Formula & Symmetry & Case & Method & Remark & Result \\
\hline
triclinic Ho₃AlO₆ & P-1 & - & ML-DFT (r2SCAN) & - & effective mass (holes) 3.06 m_e \\
K3Mn2Br2F5 & I4/mmm & - & ML-r2SCAN+U & - & electron band mass 0.46 m_e \\
a-Se₀.₅Si₀.₁₄S₀.₁₃Ge₀.₁₂Ga₀.₁₁ & - & - & ML-hybrid DFT (HSE06) & a learned potential made the glass & estimated electronic band gap ignoring tail states 2.52 eV \\
orthorhombic Ag₅PS₄Br₂ & Amm2 & - & ML-DFT (r2SCAN) & - & electron band mass 0.264 m_e \\
tetragonal BaTe₃ & P-42₁m & antimony substitutional on tellurium, growth conditions most conducive to defect formation & ML-r2SCAN+rVV10 with HSE06 band edges & further charges may be stable & formation energy with the Fermi level at midgap 0.72 eV \\
rhombohedral Ti₅Pt₂C₄ & R-3m & - & ML-DFT (r2SCAN) & - & plasma energy 3.32 eV \\
InP/In0.25Al0.75As0.25Sb0.75 on InAs(001) & - & - & ML-HSE06 + SOC & this method failed a lab check & VBO (InP − In₀.₂₅Al₀.₇₅As₀.₂₅Sb₀.₇₅) -0.49 eV \\
rhombohedral ZrO₆Sb₂Se & R3m & - & ML-r2SCAN+rVV10 & - & G 28.6 GPa \\